Estimated by a model fitted to DFT

Crystal, Theory, Remark, Result
orthorhombic LiC (101)/cubic lead sulfide (100) interface, surrogate r²SCAN+rVV10, -, interface separation energy 0.38 J/m²
WC-type zirconium monotelluride (101̄0)/hcp thallium (101̄0) interface, surrogate r²SCAN+rVV10, -, interface separation energy 0.63 J/m²
D0a TaNi₃ (010)/orthorhombic dicalcium stannide (100) interface, surrogate r²SCAN+rVV10, this method failed a lab check: work of separation, interface separation energy 2.43 J/m²
tin selenide (100) [Pnma]/hexagonal scandium oxysulfide (0001) interface, surrogate r²SCAN+rVV10, -, interface separation energy 0.39 J/m²
bcc radium (110)/orthorhombic platinum silicide (101) interface, surrogate r²SCAN+rVV10, -, interface separation energy 2.04 J/m²
cubic zinc sulfide (111)A/hexagonal lithium arsenide (0001) interface, surrogate r²SCAN+rVV10, -, interface separation energy 0.97 J/m²
C15 NdPt₂ (110)/cubic dysprosium oxide (110) interface, surrogate r²SCAN+rVV10, this method failed a lab check: work of separation, interface separation energy 1.91 J/m²
antifluorite potassium sulfide (110)/brownmillerite-type dicalcium aluminate (010) interface, surrogate r²SCAN+rVV10, -, interface separation energy 1.16 J/m²
cubic SrPd₂ (100)/rhombohedral La₄Ti₃O₁₂ (101̄4) interface, surrogate r²SCAN+rVV10, this method failed a lab check: work of separation, interface separation energy 1.75 J/m²
tetragonal iron platinum (100)/orthorhombic barium zinc oxysulfide (110) interface, surrogate r²SCAN+rVV10, this method failed a lab check: work of separation, interface separation energy 1.87 J/m²
Fm-3m HfO2(111) on I4/mmm Cs2HgO2(001), surrogate r²SCAN+rVV10, -, interface separation energy 0.3 J/m²
orthorhombic LaRh (010)/rhombohedral bismuth (0001) interface, surrogate r²SCAN+rVV10, -, interface separation energy 1.45 J/m²
Pnma Ir3Si4(100) on Im-3m Fe(100), surrogate r²SCAN+rVV10, -, interface separation energy 4.43 J/m²
fcc palladium (100)/cubic Co₂MnSi (110) interface, surrogate r²SCAN+rVV10, -, interface separation energy 4.43 J/m²
hexagonal chromium antimonide (0001)/tetragonal tantalum tetratelluride (100) interface, surrogate r²SCAN+rVV10, -, interface separation energy 1.33 J/m²
tetragonal SrAu₂O₄ (100)/monoclinic arsenic telluride (100) interface, surrogate r²SCAN+rVV10, -, interface separation energy 1.38 J/m²
aluminum nitride (112̄0) with a magnesium (0001) overlayer, surrogate r²SCAN+rVV10, this method failed its lab check, work of interfacial separation per unit area 1.57 J/m²
bcc tungsten (110)/rhombohedral PdCoO₂ (011̄2) interface, surrogate r²SCAN+rVV10, -, interface separation energy 3.77 J/m²
I4/mmm In(101) on P42/mnm MnO2(100), surrogate r²SCAN+rVV10, this method failed a lab check: work of separation, interface separation energy 1.32 J/m²
delafossite PtCoO₂ (112̄0)/tetragonal AlInP₂ (100) [zincblende (110)] interface, surrogate r²SCAN+rVV10, this method failed a lab check: work of separation, interface separation energy 1.82 J/m²
orthorhombic ditungsten carbide (101)/hexagonal dysprosium (0001) interface, surrogate r²SCAN+rVV10, -, interface separation energy 4.13 J/m²
P21/m TaS3(10-2) on Fm-3m LaBi(100), surrogate r²SCAN+rVV10, -, interface separation energy 0.71 J/m²
fluorite-type praseodymium dihydride (110)/hexagonal AuSn (0001) interface, surrogate r²SCAN+rVV10, -, interface separation energy 1.94 J/m²
C40 tantalum digermanide (0001)/cubic LiZn (111) interface, surrogate r²SCAN+rVV10, -, interface separation energy 1.73 J/m²
Fm-3m ScSb(100) on Fm-3m Li2Se(110), surrogate r²SCAN+rVV10, this method failed a lab check: work of separation, interface separation energy 0.76 J/m²
Pm-3m TmTl(110) on I4/mcm Pt3Ge(211), surrogate r²SCAN+rVV10, -, interface separation energy 3.45 J/m²
R-3m Bi(0001) on P63mc BeO(10-10), surrogate r²SCAN+rVV10, this method failed a lab check: work of separation, interface separation energy 0.36 J/m²
vanadium disilicide (0001) with a cobalt (0001) overlayer, surrogate r²SCAN+rVV10, "this method has passed no lab check, and failed one on pairs that react", work of interfacial separation per unit area 4.43 J/m²
orthorhombic CaAg (001)/orthorhombic Ir₂Si (100) interface, surrogate r²SCAN+rVV10, -, interface separation energy 2.95 J/m²
cubic MgAg (100)/P-AuBr (001) interface, surrogate r²SCAN+rVV10, this method failed a lab check: work of separation, interface separation energy 1.21 J/m²
tetragonal niobium arsenide (001)/orthorhombic red lead (100) interface, surrogate r²SCAN+rVV10, this method failed a lab check: work of separation, interface separation energy 3.69 J/m²
Fm-3m ScB12(110) on Pm-3m YPd3(111), surrogate r²SCAN+rVV10, -, interface separation energy 3.47 J/m²